Formula	Space group	Case	Theory	Remark	Result
CuSr2S5O18	No. 9	-	ML-HSE06 hybrid DFT	-	predicted E_gap 4.04 eV
PdCoO2 (0001) deposited on InP (111)B	-	-	ML-r2SCAN+rVV10	this method failed a lab check	interfacial work of separation 3.62 J m⁻²
Co4Ge3As	No. 2	(001) surface	ML-r2SCAN meta-GGA	-	γ_surf 1.55 J m⁻²
ScNi2 (100) contact to SnS (100)	-	-	ML-r2SCAN+rVV10 with HSE06 band edges	this method failed a lab check	Schottky barrier Φn 0.26 eV
C13H13N3O5	No. 2	(001) surface, from the bulk band edges	ML-r2SCAN+rVV10	-	ionization potential 5.66 eV
Mg2Zn3Co3NiPd3	F-43m	-	ML-r2SCAN meta-GGA	-	heat of formation -0.22 eV per atom
Pa-3 CoS2(100) on P42/mnm SnO2(100)	-	-	ML-r2SCAN+rVV10	this method failed a lab check	interfacial work of separation 0.81 J m⁻²
β-AlInxGa1−xO3 (x = 0.5)/β-(AlxGa1−x)2O3 (x = 0.375) heterojunction, strained to β-AlIn0.25Ga0.75O3 (001)	-	-	an ML model of a dielectric-dependent hybrid with spin–orbit coupling	this method failed a lab check	conduction band offset ΔEc (positive if lower in the first layer) 0.54 eV
BiLi2SbS4	No. 10	-	ML-r2SCAN+rVV10	-	electron effective mass 0.29 m₀
In0.125Ga0.875As/Al0.375Ga0.625As on InP(001)	-	-	ML-HSE06 with spin–orbit coupling	this method failed a lab check	conduction band offset ΔEc (positive if lower in the first layer) 0.45 eV
Ba3Ga4O9	R-3m	-	ML-r2SCAN, quasi-harmonic to first order	-	average linear CTE at 300 K (r2SCAN) 10.0 ppm/°C
Y2Pd3	R-3m	(11-20) surface	ML-r2SCAN+rVV10	-	vacuum work function 3.56 eV
C13H19NO3	No. 4	-	ML-r2SCAN, quasi-harmonic to first order	-	average linear CTE at 300 K (r2SCAN) 24.7 ppm/°C
NiZrSnO6	P6322	-	ML-r2SCAN+U	without LO-TO splitting	ω_max(Γ) 750 cm⁻¹
W2ScRbO8	No. 47	(112) surface, from the bulk band edges	ML-r2SCAN meta-GGA	-	ionization potential 7.53 eV
BiPd2Sr2	No. 71	-	ML-r2SCAN meta-GGA	-	heat of formation -0.78 eV per atom